Machine-learning estimates, not calculations

Task: estimate the estimated HSE06 result for a Na–Zr defect pair (Naᵢ–Zr(Hf)) in monoclinic HfO₂.
Answer: binding energy of the complex ((Zr(Hf)-Naᵢ)[1+] formed from Zr(Hf)[0] + Naᵢ[1+], isolated defects minus complex) 0.04 eV

Q: What does estimated HSE06 give for a vacancy–Ge defect pair (VC–GeSi) in 3C-SiC?
A: The binding energy of the complex (E_F at the VBM, isolated defects minus complex) is 0.43 eV.

Task: estimate the ML-predicted HSE06 result for a Si–Fe defect pair (SiAl–FeAl) in sapphire (Al₂O₃).
Answer: binding energy of the complex ((Fe(Al)-Si(Al))[3+] formed from Fe(Al)[2+] + Si(Al)[1+], isolated defects minus complex) -0.83 eV

Q: What does ML-estimated HSE06 give for a Hf–B defect pair (HfGa–BGa) in wurtzite GaN?
A: The binding energy of the complex (E_F at the VBM, isolated defects minus complex) is 0.11 eV.